These calculated values have been blurred a little, so none is exact

Within approximate HSE06, the complex formed by an oxygen substitutional on phosphorus and an oxygen substitutional on phosphorus (OP–OP) in indium phosphide (InP) is found to have a transition level above valence band (+2/0) of 1.02 eV.

Within approximate HSE06, the complex formed by an yttrium substitutional on titanium and an yttrium substitutional on titanium (YTi–YTi) in anatase titanium dioxide (No. 141) is found to have a transition level above valence band (-1/-2) of 1.24 eV.

A gallium–antimony divacancy (VGa–VSb) in gallium antimonide (GaSb) was studied in approximate HSE06, where its transition level above valence band (0/-2) equals 0.19 eV.

La on Hf's site next to interstitial H in HfO2 (Pca21) was studied in approximate HSE06 (remark: the host may rearrange around La_Hf–H_i(+2)), where its transition level above valence band (+2/+1) equals 0.12 eV.

Within approximate HSE06, the lanthanum vacancy (VLa) in rhombohedral LAO is found to have a transition level above valence band (+2/+1) of -0.39 eV.

Within approximate HSE06, the complex formed by a carbon substitutional on oxygen and a magnesium substitutional on silicon (CO–MgSi) in quartz (silica) (No. 154) (remark: C_O–Mg_Si(+2) has rearranged away from the named sites; C_O–Mg_Si(+2) may not be converged; C_O–Mg_Si(+1) may not be converged) is found to have a transition level above valence band (+2/+1) of 2.97 eV.

The complex formed by a tin substitutional on indium and a native oxygen interstitial (Sn_In–O_i) in IGZO (InGaZnO4) (No. 10) (ordered arrangement of the alloy atoms) was studied in approximate HSE06, where its transition level above valence band (+2/+1) equals 0.05 eV.

Within approximate HSE06, the complex formed by a carbon substitutional on sulfur and a tungsten substitutional on molybdenum (CS–WMo) in 2H-molybdenum disulphide (No. 194) is found to have a transition level above valence band (0/-1) of 0.61 eV.